# ML estimates (not calculations)

| formula | space group | case | theory | remark | result |
|---|---|---|---|---|---|
| CeNiSi$_2$ | Cmcm | - | ML-r²SCAN+rVV10 | - | formation energy -0.85 eV per atom |
| double perovskite Ca$_2$ScSbO$_6$ | - | $\mathrm{Ir_{Ca}}$ | ML-r²SCAN with HSE06 band edges | further charges may be stable | (0/-1) charge transition level above the VBM 4.12 eV |
| PuHBrCl | Cmce | - | ML-HSE06 hybrid DFT | - | predicted energy gap 3.12 eV |
| Sc$_3$HgAuS$_6$ | P6$_3$/mmc | calculated at 300 K | ML-r2SCAN meta-GGA | - | phonon thermal conductivity of the isotopically pure crystal 2.38 W/(m K) |
| discandium trisulfide | P$\bar{1}$ | $\mathrm{Cl_{S}}$ | ML-DD-RSH-CAM | further charges may be stable | (+1/0) charge transition level above the VBM 2.49 eV |
| MnIr(112) [P4/mmm] with a BP(100) [F$\bar{4}$3m] overlayer | - | - | ML-r²SCAN+rVV10 | this method failed a lab check | work of separation W$_{sep}$ 4.18 J/m^2 |
| β-(In$_x$Ga$_{1-x}$)$_2$O$_3$ (x = 0.125)–β-AlIn$_x$Ga$_{1-x}$O$_3$ (x = 0.5) heterointerface, pseudomorphic on β-AlIn$_{0.25}$Ga$_{0.75}$O$_3$(001) | - | - | an ML model of a dielectric-dependent hybrid with spin–orbit coupling | this method failed a lab check | valence band offset (β-In$_{0.25}$Ga$_{1.75}$O$_3$ relative to β-AlIn$_{0.5}$Ga$_{0.5}$O$_3$) -0.03 eV |
| amorphous As19Sb34Ge7Se34Te6 | - | - | an ML model of a learned potential | - | dens. 5.21 g/cc |